Surrogate-model predictions for known or invented materials (not calculations)

Formula, Space group, Theory, Remark, Top optical phonon [cm⁻¹]
Sr3Sc2IrO9, Cc, ML-r²SCAN, without LO-TO splitting, 818
Ti₃Zn₂Ni₁₀O₁₈, "P6₃22, No. 182", ML-r²SCAN+U, without LO-TO splitting, 696
Mg₂Sc₄Zn₆MoW₃O₂₄, "P1̄, No. 2", ML-r²SCAN+U, without LO-TO splitting, 795
Cs₃K₃Cr₂₂Se₃₆, "C2/m, No. 12", ML-r²SCAN, without LO-TO splitting, 296
Hf(SeO4)2, Pnma, ML-r²SCAN, without LO-TO splitting, 1058
HfSiSe4, Cmc21, ML-r²SCAN+rVV10, without LO-TO splitting, 429
ZnGa₆HgN₆O₂, "P1, No. 1", ML-r²SCAN, without LO-TO splitting, 737
O₃S, "P4₂/nbc, No. 133", ML-r²SCAN, without LO-TO splitting, 1426
CdIr₂Se₄, "C2, No. 5", ML-r²SCAN, without LO-TO splitting, 247
MnAlBO₅, "P4/nmm, No. 129", ML-r²SCAN, without LO-TO splitting, 1104
K2Rb3RuPtO8, P1, ML-r²SCAN, without LO-TO splitting, 776
Os2SnSi3, C2221, ML-r²SCAN, without LO-TO splitting, 472
Sr₅Hf₄Te₁₃, "R3̄, No. 148", ML-r²SCAN+rVV10, without LO-TO splitting, 183
Ti₂Rh₂InSb, "P312, No. 149", ML-r²SCAN, without LO-TO splitting, 254
Hf₂Ni₂InBi, "I4̄2d, No. 122", ML-r²SCAN, without LO-TO splitting, 228
TiVO₄(NO₃), "Pbca, No. 61", ML-r²SCAN+rVV10, without LO-TO splitting, 1603
HfTiSbP, P63mc, ML-r²SCAN, without LO-TO splitting, 389
La₃AsN₂, "Pmmn, No. 59", ML-r²SCAN, without LO-TO splitting, 490
NaLiCl2, Cmcm, ML-r²SCAN+rVV10, without LO-TO splitting, 382
Cs3MnBr5, I4/mcm, ML-r²SCAN+U+rVV10, without LO-TO splitting, 237
CsNa₂NpO₅, "Immm, No. 71", ML-r²SCAN, without LO-TO splitting, 749
Sr₄La₄AsPSe₆, "P4/mmm, No. 123", ML-r²SCAN+rVV10, without LO-TO splitting, 214
Fr2SbF8, C2/m, ML-r²SCAN, without LO-TO splitting, 667
Pt3Sb2Se2, I213, ML-r²SCAN, without LO-TO splitting, 218